Machine-learning estimates:

Calculations on Cl₆InK₃O₁₈ in P1̄ with ML-r2SCAN shifted to the HSE06 gap yield a Δn(589 nm) of 0.057.
With ML-r2SCAN shifted to the HSE06 gap with spin–orbit coupling, we obtain for Cs₂HfS₂Se in Cmcm a Δn(589 nm) of 0.215.
With ML-r2SCAN+rVV10 shifted to the HSE06 gap, we obtain for Ga₄O₃Se₃ in P3m1 a Δn(589 nm) of 0.162.
Calculations on Cl₃Cu in C2/c with ML-r2SCAN shifted to the HSE06 gap yield a Δn(589 nm) of 1.33.
Calculations on AgGaSe₄ in C2/c with ML-r2SCAN+rVV10 shifted to the HSE06 gap yield a Δn(589 nm) of 0.89.
With ML-r2SCAN+rVV10 shifted to the HSE06 gap, we obtain for AgRbS₃Th in Cmcm a Δn(589 nm) of 0.211.
With ML-r2SCAN+rVV10 shifted to the HSE06 gap, we obtain for BrH₁₆N₁₉P in P2₁ a Δn(589 nm) of 0.178.
Calculations on Li₃Ni₂O₆ in P1̄ with ML-r2SCAN+U shifted to the HSE06 gap yield a Δn(589 nm) of 0.83.
With ML-r2SCAN shifted to the HSE06 gap, we obtain for CdO₃Si in R3 a Δn(589 nm) of 0.0219.
With ML-r2SCAN+U shifted to the HSE06 gap, we obtain for F₂MgN₂O₈V₂ in P1̄ a Δn(589 nm) of 0.32.
Calculations on CeCl₆Tl₃ in C2/m with ML-r2SCAN+rVV10 shifted to the HSE06 gap yield a Δn(589 nm) of 0.0234.
With ML-r2SCAN shifted to the HSE06 gap, we obtain for ErO₁₂Ru₃Sr₄ in Cm a Δn(589 nm) of 1.24.
With ML-r2SCAN shifted to the HSE06 gap, we obtain for GaNa₃Rb₂S₄ in Ibam a Δn(589 nm) of 0.0206.
With ML-r2SCAN shifted to the HSE06 gap, we obtain for Mg2SiTe4 in Pnma a Δn(589 nm) of 0.25.
Calculations on Pb3As6O6N8 in P-3 with ML-r2SCAN shifted to the HSE06 gap yield a Δn(589 nm) of 0.049.
Calculations on KNbCl₆ (potassium hexachloroniobate(V)) in C2/c with ML-r2SCAN shifted to the HSE06 gap with spin–orbit coupling yield a Δn(589 nm) of 0.032.